Machine-learning estimates for materials that may not exist (not calculations):

VScO$_4$ in I4$_1$/amd, #141, O interstitial
functional: ML-r2SCAN with HSE06 band edges
remark: further charges may be stable
donor level (0/+1) above E$_v$: 1.16 eV

ZnGeO$_3$ in R$\bar{3}$, #148, F dopant on an O site
functional: ML-HSE06
remark: further charges may be stable
donor level (0/+1) above E$_v$: 4.45 eV